Surrogate-model predictions

With ML-predicted DFT-HSE06, we obtain for the Be–Al complex (Be_Si–Al_Si) in sinoite (N2OSi2) a binding energy (Al_Si (q = -1) + Be_Si (q = 0) → (Al_Si-Be_Si) (q = -1), energy cost of separating the pair) of 0.63 eV. With ML-predicted DFT-HSE06, we obtain for the Cr–O complex (Cr_i–O_Si) in Si a binding energy (O_Si (q = -1) + Cr_i (q = +1) → (O_Si-Cr_i) (q = 0), energy cost of separating the pair) of 2.12 eV. Calculations on interstitial C diffusion in GaSb (+2 charge state) with ML-predicted DFT-r2SCAN yield a migration barrier of 0.73 eV. Calculations on C on N's site next to interstitial N in wurtzite AlN in P63mc with estimated DFT-HSE06 yield a binding energy (C_N (q = +1) + N_i (q = +1) → (C_N-N_i) (q = +2), energy cost of separating the pair) of 3.13 eV. Calculations on Y on In's site next to interstitial F in bixbyite In2O3 in Ia-3 with ML-DFT-HSE06 yield a binding energy (Y_In (q = 0) + F_i (q = -1) → (Y_In-F_i) (q = -1), energy cost of separating the pair) of 0.5 eV. Calculations on interstitial Cr diffusion in fluorite-type CaF2 in #225 (+3 charge state) with surrogate DFT-r2SCAN yield a migration barrier of 2.58 eV. Calculations on Al on Ga's site next to Ba on Ga's site in wurtzite GaN in P63mc with ML-DFT-HSE06 yield a binding energy (Al_Ga (q = 0) + Ba_Ga (q = 0) → (Al_Ga-Ba_Ga) (q = 0), energy cost of separating the pair) of 0.21 eV. Calculations on interstitial Cu next to interstitial Cu in alpha-quartz SiO2 in P3221 with estimated DFT-HSE06 yield a binding energy (Cu_i (q = +1) + Cu_i (q = +2) → (Cu_i-Cu_i) (q = +3), energy cost of separating the pair) of -1.39 eV.